Machine-learning estimates, not calculations

* diamond-cubic Si, N–vacancy pair moving on the Si sublattice, charge state +1: surrogate r²SCAN migration barrier 2.75 eV
* β-Si$_3$N$_4$, defect pair of K at an interstitial site and a Mg substitutional on Si: ML-estimated HSE pair binding energy for Mg$_\text{Si}^{×}$ + K$_\text{i}^{•}$ ⇌ (Mg$_\text{Si}$-K$_\text{i}$)$^{•}$ (positive if bound) 0.84 eV